compound; functional; remark; work of separation (WoS) [J/m²]
Cm ScAl3N4(010) [wurtzite (11-20)] on Pbcm PbNb2O4(010); ML-r²SCAN+rVV10; this method failed a lab check; 1.1
tetragonal NbAs(001)/pyrochlore La2Zr2O7(110) interface; ML-r²SCAN+rVV10; this method failed a lab check; 1.3
cubic FeCo(110)/monoclinic Nb2O5(100) interface; ML-r²SCAN+rVV10; this method failed a lab check; 1.7
rhombohedral Ni3Se2(10-11)/cubic Ir(110) interface, lattice match 4; ML-r²SCAN+rVV10; this method failed a lab check; 2.9
hexagonal MoS2(0001)/tetragonal La2O2Te(101) interface; ML-r²SCAN+rVV10; this method failed a lab check; 0.4
I41/a BaWO4(001) on I41/a ZrGeO4(103), fit 3; ML-r²SCAN+rVV10; this method failed a lab check; 1.4
rhombohedral Ni3S2(10-11)/monoclinic CuAl(11-2) interface; ML-r²SCAN+rVV10; this method failed a lab check; 1.9
orthorhombic Fe3C(010)/tetragonal Ba2OTe(001) interface; ML-r²SCAN+rVV10; this method failed a lab check; 1.0
tetragonal Sn(110)/orthorhombic Si2CN4(100) interface; ML-r²SCAN+rVV10; this method failed a lab check; 0.8
Ia-3 Dy2O3(110) on P63/mmc Ti2AlC(0001); ML-r²SCAN+rVV10; this method failed a lab check; 2.2
Pm-3m MgAu(110) on P212121 BaSiO3(001); ML-r²SCAN+rVV10; this method failed a lab check; 0.8
hexagonal Hf5Si3(0001)/delafossite PtCoO2(11-20) interface; ML-r²SCAN+rVV10; this method failed a lab check; 4.7
P6422 TaSi2(10-11) on Fm-3m LaP(100); ML-r²SCAN+rVV10; this method failed a lab check; 1.7
cubic AlSb(110)/orthorhombic SrSn(010) interface; ML-r²SCAN+rVV10; this method failed a lab check; 0.8
monoclinic Pt6Si5(001)/cubic CaO(100) interface; ML-r²SCAN+rVV10; this method failed a lab check; 1.5
L10 NbIr(110)/cubic BaSnO3(100) interface; ML-r²SCAN+rVV10; this method failed a lab check; 3.2